# Learned estimates of DFT results for materials that may not exist

| Crystal | Functional | Remark | eWF [eV] |
|---|---|---|---|
| NiPd on an amorphous ZrO2 substrate | ML-r²SCAN | a learned potential made the glass; this method failed a lab check | 4.65 |